Machine-learning estimates, not calculations

| formula | functional | remark | work of separation W_sep [J/m²] |
|---|---|---|---|
| orthorhombic PtGe (001) grown on trigonal Sm2O2S (01-11) | ML-estimated r²SCAN+rVV10 | this method failed a lab check: work of separation | 0.9 |
| tetragonal BaNb7O9 (001) grown on orthorhombic Ag2SO4 (001) | ML-estimated r²SCAN+rVV10 | this method failed a lab check: work of separation | 1.1 |
| hexagonal AlN (10-10) grown on cubic CsH (100) | ML-estimated r²SCAN+rVV10 | - | 0.8 |
| cubic Fe (110) grown on orthorhombic BaPd (010) | ML-estimated r²SCAN+rVV10 | - | 1.5 |
| P6/mmm YSi2(11-20) on I4/mcm Hf2Si(211) | ML-estimated r²SCAN+rVV10 | - | 2.6 |
| cubic TbHg (111) grown on orthorhombic RuSb2 (110) | ML-estimated r²SCAN+rVV10 | this method failed a lab check: work of separation | 2.4 |
| orthorhombic CaSnO3 (010) grown on tetragonal Bi2OS2 (001) | ML-estimated r²SCAN+rVV10 | - | 1.3 |
| face-centered cubic Rh (100) grown on cubic YIr2 (111) | ML-estimated r²SCAN+rVV10 | - | 4.6 |
| orthorhombic Y4C5 (010) grown on hexagonal Ru (10-10) | ML-estimated r²SCAN+rVV10 | - | 3.9 |
| P4/mmm TiAl(001) on P42/mmc PtS(110) | ML-estimated r²SCAN+rVV10 | this method failed a lab check: work of separation | 4.3 |
| trigonal TiTe2 (0001) grown on hexagonal SrPd5 (10-10) | ML-estimated r²SCAN+rVV10 | - | 1.7 |
| Pmmn Cu3Sn(100) on P-3m1 PtTe2(0001) | ML-estimated r²SCAN+rVV10 | - | 0.8 |
| cubic LaMg (110) grown on tetragonal CrO2 (101) | ML-estimated r²SCAN+rVV10 | - | 3.7 |
| hexagonal Hf5Ge3 (10-11) grown on tetragonal BaTe3 (101) | ML-estimated r²SCAN+rVV10 | this method failed a lab check: work of separation | 2.4 |
| rhombohedral BaTiF6 (11-20) grown on cubic SnTe (100) | ML-estimated r²SCAN+rVV10 | - | 0.2 |
| P63/mmc Cr2AlC(0001) on I4/mcm Mo5Si3(110) | ML-estimated r²SCAN+rVV10 | - | 5.3 |
| body-centered cubic Ra (110) grown on cubic Yb (100) | ML-estimated r²SCAN+rVV10 | - | 0.9 |
| orthorhombic BiTi8O7 (010) grown on hexagonal Si3N4 (10-10) | ML-estimated r²SCAN+rVV10 | this method failed a lab check: work of separation | 2.7 |
| P-6m2 NbN(10-11) on Fd-3m LaMg2(111) | ML-estimated r²SCAN+rVV10 | - | 2.5 |
| orthorhombic SrZrO3 (001) grown on cubic RbF (100) | ML-estimated r²SCAN+rVV10 | - | 0.7 |
| face-centered cubic Au (111) grown on body-centered cubic Ta (100) | ML-estimated r²SCAN+rVV10 | - | 4.1 |
| fcc Cu (100) grown on tetragonal Cu2HgGeS4 (001) | ML-estimated r²SCAN+rVV10 | this method failed a lab check: work of separation | 1.3 |
| cubic YPt3 (100) grown on monoclinic CuAl (10-1) | ML-estimated r²SCAN+rVV10 | - | 4.6 |
| Ba(110) on NaTaO3(120) (orthorhombic perovskite structure) | ML-estimated r²SCAN+rVV10 | this method failed a lab check: a work of adhesion's change between two substrates | 1.1 |